Learned estimates of DFT results for known or invented materials (not first-principles results).

ML-r2SCAN+rVV10 predicts that melt-quenched amorphous aluminum-nitrogen (52 at.% Al and 48 at.% N, mass density 2.550 g cm⁻³) (remark: a learned potential made the glass) has an energy of formation of -1.48 eV/atom.
ML-r²SCAN gives cubic V2IrPtAu3 [F-43m, No. 216] a shear modulus μ of 47.9 GPa.
ML-r2SCAN and HSE06 gives Ba2LuRuO6 [R-3m] a high-frequency dielectric constant of 4.97.
ML-r2SCAN+U predicts that tetragonal V3As2O9 [P4bm, No. 100] (remark: without LO-TO splitting) has a highest Γ-point phonon frequency of 1016 1/cm.
ML-r2SCAN+rVV10 gives a cubic Cs2PbCl6 (100)/cubic RbF (100) stack, coincidence cell 2 (remark: this method failed a lab check) a work of interfacial separation of 0.14 J m-2.
ML-r²SCAN gives monoclinic Mg2Au4Sn [C2/m, No. 12] an estimated electronic band gap of 0.00 eV.
an ML model of the study of adsorption in HSE06 (starting from r2SCAN's structures) gives the (110) monoclinic Y2Cr4Zn3C3 surface [C2/c, No. 15] a H adsorption energy (HSE06) of -0.98 eV.
ML-r2SCAN with HSE06 band edges gives the Lu5Si3/Si (110) metal-semiconductor junction (remark: this method failed a lab check) an n-SBH of 0.34 eV.